Task: estimate the ML-r2SCAN+rVV10 with HSE06 band edges result for the interface between Pt(001) and Li-ended γ-LiAlO2-type LiAlO$_{2}$(101).
Answer: barrier height Φ$_{Bn}$ 3.35 eV

Q: What does ML-r2SCAN+rVV10 with HSE06 band edges give for Sn(100) on La-ended La2SiO5(010) (X1 oxyorthosilicate structure)?
A: The barrier height Φ$_{Bn}$ is 2.42 eV.

Task: estimate the ML-r2SCAN+rVV10 with HSE06 band edges result for the interface between Na(110) and ZrO$_{2}$($\bar{1}$11) (baddeleyite type).
Answer: barrier height Φ$_{Bn}$ 0.53 eV

Task: estimate the ML-r2SCAN+rVV10 with HSE06 band edges result for Mg(0001) on Al2O3(100) (β-gallia structure).
Answer: barrier height Φ$_{Bn}$ 2.04 eV

Task: estimate the ML-r2SCAN+rVV10 with HSE06 band edges result for the interface between RuAl(110) and β-NaFeO2-type LiGaO$_{2}$(100).
Answer: barrier height Φ$_{Bn}$ 1.55 eV

Q: What does ML-r2SCAN+rVV10 with HSE06 band edges give for the interface between RuAl(110) and ilmenite-type MgTiO$_{3}$(0001)?
A: The barrier height Φ$_{Bn}$ is 1.52 eV.

Q: What does ML-r2SCAN+rVV10 with HSE06 band edges give for the interface between Cu(111) and thortveitite-type Y$_{2}$Si$_{2}$O$_{7}$(111)?
A: The barrier height Φ$_{Bn}$ is 2.55 eV.

Q: What does ML-r2SCAN+rVV10 with HSE06 band edges give for Co(0001) on HfO2(001) (baddeleyite structure)?
A: The barrier height Φ$_{Bn}$ is 1.80 eV.

Q: What does ML-r2SCAN+rVV10 with HSE06 band edges give for the interface between Fe(110) and rhombohedral oxyfluoride-type YOF(0001)?
A: The barrier height Φ$_{Bn}$ is 2.73 eV.

Task: estimate the ML-r2SCAN+rVV10 with HSE06 band edges result for the interface between Pd(111) and andalusite-type Al$_{2}$SiO$_{5}$(001).
Answer: barrier height Φ$_{Bn}$ 4.19 eV

Q: What does ML-r2SCAN+rVV10 with HSE06 band edges give for the interface between Ni(001) and rock salt-type MgO(001)?
A: The barrier height Φ$_{Bn}$ is 3.38 eV.

Q: What does ML-r2SCAN+rVV10 with HSE06 band edges give for TiN(001) on HfO2(101) (tetragonal zirconia structure)?
A: The barrier height Φ$_{Bn}$ is 1.64 eV.

Task: estimate the ML-r2SCAN+rVV10 with HSE06 band edges result for the interface between Au(001) and rutile-type MgF$_{2}$(100).
Answer: barrier height Φ$_{Bn}$ 3.06 eV

Q: What does ML-r2SCAN+rVV10 with HSE06 band edges give for Tl(0001) on SrO-ended SrTiO3(001) (cubic perovskite structure)?
A: The barrier height Φ$_{Bn}$ is 1.08 eV.

Q: What does ML-r2SCAN+rVV10 with HSE06 band edges give for the interface between Bi(0001) and pseudobrookite-type Ta$_{3}$N$_{5}$(110)?
A: The barrier height Φ$_{Bn}$ is 0.46 eV.

Q: What does ML-r2SCAN+rVV10 with HSE06 band edges give for the interface between Os(0001) and TiO$_{2}$(110) (brookite type)?
A: The barrier height Φ$_{Bn}$ is 0.59 eV.

Q: What does ML-r2SCAN+rVV10 with HSE06 band edges give for the interface between Fe(110) and fluorite-type BaF$_{2}$(110)?
A: The barrier height Φ$_{Bn}$ is 2.97 eV.

Q: What does ML-r2SCAN+rVV10 with HSE06 band edges give for the interface between Be(0001) and Ti-ended tetragonal perovskite-type PbTiO$_{3}$(100)?
A: The barrier height Φ$_{Bn}$ is 0.84 eV.

Task: estimate the ML-r2SCAN+rVV10 with HSE06 band edges result for the interface between Re(0001) and Sr-ended orthorhombic perovskite-type SrHfO$_{3}$(101).
Answer: barrier height Φ$_{Bn}$ 2.35 eV

Q: What does ML-r2SCAN+rVV10 with HSE06 band edges give for the interface between K(110) and C(111) (diamond type)?
A: The barrier height Φ$_{Bn}$ is 3.30 eV.

Q: What does ML-r2SCAN+rVV10 with HSE06 band edges give for the interface between Pd(111) and B-type pentoxide-type Ta$_{2}$O$_{5}$(100)?
A: The barrier height Φ$_{Bn}$ is 1.12 eV.

Task: estimate the ML-r2SCAN+rVV10 with HSE06 band edges result for the interface between Re(0001) and HfO$_{2}$(100) (polar orthorhombic hafnia type).
Answer: barrier height Φ$_{Bn}$ 2.09 eV

Task: estimate the ML-r2SCAN+rVV10 with HSE06 band edges result for the interface between Pd(111) and B-type pentoxide-type Nb$_{2}$O$_{5}$(100).
Answer: barrier height Φ$_{Bn}$ 0.64 eV

Task: estimate the ML-r2SCAN+rVV10 with HSE06 band edges result for CuAu(101) on Al2O3(11−20) (corundum structure).
Answer: barrier height Φ$_{Bn}$ 3.50 eV